Estimated by a model fitted to DFT

[ML-predicted r²SCAN] 3C-SiC, diffusion of Si-site Zr via Si vacancies, singly positive: migration barrier = 6.29 eV